Values estimated by a neural network for materials that may not exist:

| Compound | Space group | System | Theory | Remark | Acceptor ionization energy (0/−) [eV] |
|---|---|---|---|---|---|
| K$_{8}$Sr$_{3}$CaO$_{8}$ | P4/mmm | potassium on the strontium site (K$_\text{Sr}$) | ML-HSE06 hybrid DFT | further charges may be stable | 0.55 |
| titania (TiO$_{2}$) | P4$_{2}$/mnm | niobium replacing titanium (Nb$_\text{Ti}$) | ML-DD-RSH-CAM | further charges may be stable | 3.86 |
| Cs9La6Y2CrAu3S16 | P-1 | interstitial H | ML-r2SCAN+rVV10 with HSE06 band edges | further charges may be stable | 1.07 |
| ordered MgBr$_{0.5}$Cl$_{1.5}$ | R$\bar{3}$m | silicon replacing chlorine (Si$_\text{Cl}$) | ML-HSE06 hybrid DFT | further charges may be stable | 3.36 |
| La2O3 | P-3m1 | Ti on La's site | ML-PBE0 | further charges may be stable | 4.92 |
| ordered Sc$_{0.25}$Ga$_{0.75}$N | Cm | carbon replacing nitrogen (C$_\text{N}$) | ML-HSE06 hybrid DFT | further charges may be stable | 1.12 |
| SrYLiSe$_{3}$ | Cmcm | strontium on the yttrium site (Sr$_\text{Y}$) | ML-r2SCAN+rVV10 with HSE06 band edges | further charges may be stable | 0.28 |
| yttrium(III) iodide (YI$_{3}$) | R$\bar{3}$ | nickel replacing yttrium (Ni$_\text{Y}$) | ML-r2SCAN+rVV10 with HSE06 band edges | further charges may be stable | 0.80 |
| TiS3 | P21/m | B on S's site | ML-HSE06 hybrid DFT | further charges may be stable | 0.64 |
| N$_{7}$H$_{7}$LiO$_{4}$ | P2$_{1}$/c | carbon replacing oxygen (C$_\text{O}$) | ML-HSE06 hybrid DFT | further charges may be stable | 3.05 |
| ScAsSe$_{4}$ | I$\bar{4}$ | selenium on the arsenic site (Se$_\text{As}$) | ML-HSE06 hybrid DFT | further charges may be stable | 1.11 |
| scandium(III) selenide (Sc$_{2}$Se$_{3}$) | C2/m | cobalt replacing scandium (Co$_\text{Sc}$) | ML-r2SCAN with HSE06 band edges | further charges may be stable | 0.48 |
| Al$_{3}$O$_{3}$N | R$\bar{3}$m | chromium replacing aluminum (Cr$_\text{Al}$) | ML-HSE06 hybrid DFT | further charges may be stable | 4.95 |
| magnesium aluminum oxide (MgAl$_{2}$O$_{4}$) | Pnma | vanadium replacing magnesium | ML-r2SCAN with HSE06 band edges | further charges may be stable | 6.26 |
| Mg$_{5}$Ag$_{2}$Sb$_{4}$ | P$\bar{4}$2m | antimony vacancy (V$_\text{Sb}$) | ML-r2SCAN+rVV10 with HSE06 band edges | further charges may be stable | 0.46 |
| CaSc$_{2}$S$_{4}$ | Pnma | cobalt replacing scandium (Co$_\text{Sc}$) | ML-HSE06 hybrid DFT | further charges may be stable | 0.54 |